Estimated by a model fitted to DFT

## NiSb (101̄0) on top of ZrPtGe (101)
estimated r2SCAN+rVV10 results
work of separation: 2.4 J m⁻²

## P63/mmc Ti2AlC(0001) on Pm-3n Nb3Au(100)
estimated r2SCAN+rVV10 results
work of separation: 4.4 J m⁻²

## Pnma SnS(100) on P4mm BaTiO3(210)
estimated r2SCAN+rVV10 results
work of separation: 0.8 J m⁻²

## TiIr₃ (111) on top of Fe (111)
estimated r2SCAN+rVV10 results
work of separation: 4.2 J m⁻²